Estimates for ideal, clean interfaces

crystal  functional  W_sep [J/m2]
Fm-3m NdSe(100) on Fd-3m LaMg2(100)  ML-r²SCAN+rVV10  1.2